Within ML-r2SCAN+rVV10, amorphous Si59Se34Ti7 oxide (remark: a learned potential made the glass) is found to have a formation energy per atom (E_form) of -2.4 eV/atom.
Within ML-r2SCAN+rVV10, amorphous 48.8TiO2-34.9PbO-16.3Nb2O5 (mol%) (remark: a learned potential made the glass) is found to have a formation energy per atom (E_form) of -2.7 eV/atom.
amorphous Sc44Y32Ta19Al5 oxide was studied in ML-r2SCAN+rVV10 (remark: a learned potential made the glass), where its formation energy per atom (E_form) equals -3.6 eV/atom.
amorphous 46.4HfO2-43.1TiO2-10.5Al2O3 (mol%) was studied in ML-r2SCAN+rVV10 (remark: a learned potential made the glass), where its formation energy per atom (E_form) equals -3.5 eV/atom.
a-Ge44As3Te53 was studied in ML-r2SCAN+rVV10 (remark: a learned potential made the glass), where its formation energy per atom (E_form) equals 0.1 eV/atom.
amorphous Na47C48Hf5 at 2.369 g/cm³ was studied in ML-r2SCAN+rVV10 (remark: a learned potential made the glass), where its formation energy per atom (E_form) equals 0.0 eV/atom.
Within ML-r2SCAN+rVV10, a-Si39Ge30S31 (remark: a learned potential made the glass) is found to have a formation energy per atom (E_form) of -0.1 eV/atom.
amorphous 80ZrO2-11.1Bi2O3-8.9HfO2 (mol%) was studied in ML-r2SCAN+rVV10 (remark: a learned potential made the glass), where its formation energy per atom (E_form) equals -3.3 eV/atom.
a-Sb6Te66Se28 was studied in ML-r2SCAN+rVV10 (remark: a learned potential made the glass), where its formation energy per atom (E_form) equals 0.1 eV/atom.
Within ML-r2SCAN+rVV10, amorphous Sb12As19Se60S9 (remark: a learned potential made the glass) is found to have a formation energy per atom (E_form) of 0.0 eV/atom.
Within ML-r2SCAN+rVV10, amorphous 65.3In2O3·28.1ZnO·6.6SnO2 (remark: a learned potential made the glass) is found to have a formation energy per atom (E_form) of -1.7 eV/atom.
Within ML-r2SCAN+rVV10, amorphous 77.3SiO2-22.7K2O (mol%) (remark: a learned potential made the glass) is found to have a formation energy per atom (E_form) of -2.8 eV/atom.